# Values estimated by a neural network for real and hypothetical materials

[ML-r2SCAN+rVV10] Tl (0001)/ZnAl₂O₄ (001) (spinel structure) interface (remark: this method failed a lab check): reversible work per unit area to separate the interface into two free surfaces = 0.49 J m⁻²
[ML-r2SCAN+rVV10] Y (0001)/BaO (110) (rock salt structure) interface (remark: this method failed a lab check): reversible work per unit area to separate the interface into two free surfaces = 1.71 J m⁻²
[ML-r2SCAN+rVV10] CoAl (110)/Mo₂C (101) (ζ-Fe2N structure) interface (remark: this method failed a lab check): reversible work per unit area to separate the interface into two free surfaces = 3.66 J m⁻²
[ML-r2SCAN+rVV10] Ir (001)/MoB (112) (α-MoB structure) interface (remark: this method failed a lab check): reversible work per unit area to separate the interface into two free surfaces = 5.35 J m⁻²
[ML-r2SCAN+rVV10] Pt (111)/HfN (001) (rock salt structure) interface (remark: this method failed a lab check): reversible work per unit area to separate the interface into two free surfaces = 4.50 J m⁻²
[ML-r2SCAN+rVV10] Tl (0001)/PtSi (011) (MnP structure) interface (remark: this method failed a lab check): reversible work per unit area to separate the interface into two free surfaces = 1.39 J m⁻²
[ML-r2SCAN+rVV10] Ca (001)/ZnO (10−10) (wurtzite structure) interface (remark: this method failed a lab check): reversible work per unit area to separate the interface into two free surfaces = 1.94 J m⁻²
[ML-r2SCAN+rVV10] TiAl (101)/ZrC (110) (rock salt structure) interface (remark: this method failed a lab check): reversible work per unit area to separate the interface into two free surfaces = 4.28 J m⁻²
[ML-r2SCAN+rVV10] AgMg (110)/C-terminated MoC (0001) (tungsten carbide structure) interface (remark: this method failed a lab check): reversible work per unit area to separate the interface into two free surfaces = 3.76 J m⁻²
[ML-r2SCAN+rVV10] Ru (0001)/YAlO₃ (100) (orthorhombic perovskite structure) interface (remark: this method failed a lab check): reversible work per unit area to separate the interface into two free surfaces = 1.57 J m⁻²
[ML-r2SCAN+rVV10] Zn (0001)/Nb-terminated Nb₂AlC (0001) (211 MAX structure) interface (remark: this method failed a lab check): reversible work per unit area to separate the interface into two free surfaces = 3.51 J m⁻²
[ML-r2SCAN+rVV10] Sb(0001) on Hf-ended SrHfO3(101) (orthorhombic perovskite structure) (remark: this method failed a lab check): reversible work per unit area to separate the interface into two free surfaces = 0.44 J m⁻²
[ML-r2SCAN+rVV10] Ir(111) on CaSnO3(001) (orthorhombic perovskite structure) (remark: this method failed a lab check): reversible work per unit area to separate the interface into two free surfaces = 1.88 J m⁻²
[ML-r2SCAN+rVV10] Cd (0001)/Ta₂C (01−12) (anti-CdI2 structure) interface (remark: this method failed a lab check): reversible work per unit area to separate the interface into two free surfaces = 2.52 J m⁻²
[ML-r2SCAN+rVV10] CuAu (101)/Ta-terminated TaN (0001) (tungsten carbide structure) interface (remark: this method failed a lab check): reversible work per unit area to separate the interface into two free surfaces = 4.39 J m⁻²
[ML-r2SCAN+rVV10] Os (0001)/Sc-terminated ScB₂ (0001) (aluminium diboride structure) interface (remark: this method failed a lab check): reversible work per unit area to separate the interface into two free surfaces = 4.84 J m⁻²